A fitted model's guesses for known or invented materials (not calculations).

a Ta6RhW3(1 0 -2) slab [P21/m] was studied in ML-r2SCAN, where its surface energy equals 2.90 J/m².
Within ML-r2SCAN, a ZrW4C5(20-21) slab [P63/mmc] is found to have a surface energy of 3.39 J/m².
Within ML-r2SCAN, a Pd3Ga(10-10) slab [P63/mmc] is found to have a surface energy of 1.36 J/m².
Within ML-r2SCAN+rVV10, a CuGa5Se4(1 0 5) slab [I-4] is found to have a surface energy of 0.60 J/m².